ML estimates (not calculations).

BaMgPF (space group P4/nmm), (100) surface, from the bulk band edges
functional: ML-r2SCAN
valence band maximum below the vacuum level: 4.04 eV

monoclinic ScAgCaS3 (space group P2_1/m), (001) surface plane, from the bulk band edges
functional: ML-HSE06
valence band maximum below the vacuum level: 5.53 eV

monoclinic Ti2La2O7 (space group C2/m), (010) surface plane, from the bulk band edges
functional: ML-HSE06
valence band maximum below the vacuum level: 6.09 eV

tetragonal SrCu2Sm2O6 (space group I4/mcm), (101) surface plane, from the bulk band edges
functional: ML-HSE06
remark: 4f levels left out
valence band maximum below the vacuum level: 5.31 eV

orthorhombic HgTe2O5 (space group Pbcn), (111) surface plane, from the bulk band edges
functional: ML-HSE06
valence band maximum below the vacuum level: 6.33 eV

triclinic CaSr2P2O8 (space group P-1), (011) surface plane, from the bulk band edges
functional: ML-r2SCAN
valence band maximum below the vacuum level: 5.66 eV

orthorhombic Ni2Gd2O5 (space group Pna2_1), (110) surface plane, from the bulk band edges
functional: ML-r2SCAN
valence band maximum below the vacuum level: 4.39 eV

Sr3NiRu2O9 (space group P63/mmc), (0001) surface, from the bulk band edges
functional: ML-r²SCAN+U
valence band maximum below the vacuum level: 4.89 eV

monoclinic CrSbO5 (space group C2/c), (20-1) surface plane, from the bulk band edges
functional: ML-HSE06
valence band maximum below the vacuum level: 8.78 eV

beta-Ba3YB3O9, (10-11) surface plane, from the bulk band edges
functional: ML-HSE06
valence band maximum below the vacuum level: 6.67 eV

tetragonal HgBi2O4 (space group P4/ncc), (001) surface plane, from the bulk band edges
functional: ML-r2SCAN
valence band maximum below the vacuum level: 5.31 eV

tetragonal VFeO4 (space group I4_1/a), (101) surface plane, from the bulk band edges
functional: ML-HSE06
valence band maximum below the vacuum level: 8.50 eV